Estimates, from a fitted model

# ML-estimated fundamental gap [eV]; ML-estimated volume per atom [Å³/atom]
FeLiH3 = 1.54 7.17
SnCoSbS4 [Pnma] = 1.03 21.1
CuTl2Sr2O6 = 1.64 14.44
Sr2V2Se2O11 [P21/m] = 3.00 14.35
LaTlAg2Se3 = 1.33 25.8
Yb0.02Au0.98InBr4 = 2.88 32.2
Sn3CuCs2Se6 [C2/c] = 1.22 31.8
Cr2YbS4 = 0.99 18.62
NiAl2S4 = 1.55 18.37
Rb2Se0.5S0.5 [Pnma] = 2.56 39.4
Zn0.85Mn0.15Se = 2.79 23.1
Ba0.88Sr0.12Si2 = 1.23 27.2
Hg0.85F0.15O = 1.92 15.31
HoHN4O9 = 3.63 12.25
Nd2Mo0.2Hf0.8S5 = 1.34 21.0
Bi6PrO12 = 2.33 15.78
Na1.8Ag0.2Sb4S7 [C2/c] = 1.72 24.9
KGdI4O12 = 4.20 16.13
Sn0.68Ge0.32Se = 0.92 25.6
KEr2Te5Ag3 = 1.26 29.6
TbV1.83BiTe0.17O8 = 2.57 13.92
In0.08Sb0.92TeRu = 0.41 21.8
Co2V2Te2O11 = 2.39 12.89
CoLi3O3 = 1.94 9.34